Properties predicted by machine learning for real and hypothetical materials (not first-principles results):

Calculations on Ba2 Bi2 Mn2 O1 (P63/mmc) with ML-PBEsol+U yield a static permittivity of 18.

Calculations on Co1 F6 Li2 Zn1 (R3) with ML-r2SCAN+U and HSE06 yield a static permittivity of 7.

Calculations on Ag1 Fe2 Mo3 O12 (P-1) with ML-r2SCAN+U and HSE06 yield a static permittivity of 10.

Calculations on InAgTeP4S6 (P1) with ML-r2SCAN and r2SCAN+rVV10 yield a static permittivity of 13.